Machine-learning estimates, not calculations

{"formula": "rutile TiO2", "sg": "P42/mnm", "case": "Ca on Ti's site next to interstitial Cr", "xc": "ML-estimated HSE06", "binding energy (positive if they attract) (Ca_Ti(-2) + Cr_i(+1) → Ca_Ti–Cr_i(-1)) [eV]": 0.34}
{"formula": "cubic GaP", "case": "In_Ga–V_Ga", "xc": "surrogate HSE06", "binding energy (positive if they attract) (In_Ga(0) + v_Ga(-2) → In_Ga–v_Ga(-2)) [eV]": 0.16}
{"formula": "o-HfO2", "sg": "Pca2_1", "case": "Mg_Hf–W_Hf", "xc": "ML-predicted HSE06", "binding energy (positive if they attract) (between neutral defects) [eV]": 5.14}
{"formula": "diamond cubic Si", "sg": "Fd-3m", "case": "Bi_Si–Pd_Si", "xc": "ML-predicted HSE06", "binding energy (positive if they attract) (Bi_Si(+1) + Pd_Si(-1) → Bi_Si–Pd_Si(0)) [eV]": 0.57}
{"formula": "cubic InP", "sg": "F-43m", "case": "Li_In–N_P", "xc": "ML-HSE06", "binding energy (positive if they attract) (between neutral defects) [eV]": 0.42}
{"formula": "m-ZrO2", "case": "Ba_Zr–Cl_i", "xc": "ML-predicted HSE06", "binding energy (positive if they attract) (Fermi level at the host's own trapped hole's level) [eV]": 0.34}
{"formula": "bixbyite In2O3", "sg": "Ia-3", "case": "Mn on In's site next to interstitial Ni", "xc": "ML-HSE06", "binding energy (positive if they attract) (Fermi level at the host's own trapped hole's level) [eV]": -0.97}
{"formula": "monoclinic Ga2O3", "case": "Be_Ga–Co_i", "xc": "surrogate HSE06", "binding energy (positive if they attract) (Be_Ga(-1) + Co_i(+2) → Be_Ga–Co_i(+1)) [eV]": 1.63}